Machine-learning estimates, not calculations

According to ML-predicted HSE06, the 1NN complex of one F atom in place of a host C atom with the Cr interstitial in 4H-SiC has a binding energy (positive if they attract) (F_C(+2) + Cr_i(+1) → F_C–Cr_i(+3)) of 0.3 eV.
At the estimated HSE06 level, one Cr atom in an interstitial position in the first coordination shell of interstitial O in diamond-cubic Ge shows a binding energy at E_F = mid-gap of 0.55 eV.
According to ML-estimated HSE06, Al at a site normally held by Hf next to a vacancy on the Zr sublattice in HfZrO4 (Pc) (an ordered alloy) has a complex binding energy with E_F at mid-gap of -0.04 eV.
According to surrogate HSE06, the nearest-neighbour pair of N at a site normally held by O and the Na_Si substitutional defect in alpha-quartz SiO2 (P3221) has a fixed-charge binding energy (q = -3) of -0.41 eV.
At the ML-predicted HSE06 level, Mg on Al's site next to interstitial Mn in α-Al2O3 shows a binding energy (positive if they attract) (Fermi level at mid-gap) of 0.66 eV.
According to ML-HSE06, a complex of the In-on-Zn substitution and substitutional Cd on the Zn site at nearest-neighbour separation in wurtzite ZnO has a binding energy (positive if they attract) (Cd_Zn(0) + In_Zn(+1) → Cd_Zn–In_Zn(+1)) of 0.04 eV.
At the ML-predicted HSE06 level, the Nb-on-In substitution immediately neighbouring the Nb_Zn substitutional defect in crystalline InGaZnO4, with Ga and Zn ordered in rows shows a binding energy in the neutral charge state of -0.34 eV.
At the surrogate HSE06 level, C on As's site next to P on As's site in zinc-blende GaAs (F-43m) shows a binding energy of the pair in charge state -1 of -0.03 eV.
At the surrogate HSE06 level, the Lu_C substitutional defect immediately neighbouring Al substituting for C in diamond (C) shows a pair binding energy at total charge 0 of 4.04 eV.
According to ML-estimated HSE06, a pair made of silicon incorporated on the hafnium sublattice and vanadium at an interstitial site in monoclinic hafnium dioxide has a binding energy E_b (positive if bound) for Si_{Hf}^0 + vanadium_{i}^+ ⇌ (Si_{Hf}–vanadium_{i})^+ of 1.36 eV.
According to ML-predicted HSE06, N substituting for S and one Si atom in place of a host Mo atom on neighbouring sites in molybdenite (MoS2) (P63/mmc) has a binding energy at E_F = the conduction band's bottom of -0.83 eV.
At the estimated HSE06 level, interstitial N directly beside interstitial Na in diamond cubic Si shows an energy gain upon N_i(0) + Na_i(+1) → N_i–Na_i(+1) of 0.6 eV.